Estimates for ideal, clean interfaces

We ran estimated r2SCAN+rVV10 on Pd₇Se₄ (010) with a hexagonal YSi₂ (112̄0) overlayer and found that its work of interfacial separation is 2.58 J/m^2. When SiO₂ (101) [P4₁2₁2] with a MgBr₂ (0001) overlayer is calculated with estimated r2SCAN+rVV10, the work of interfacial separation is 0.67 J/m^2.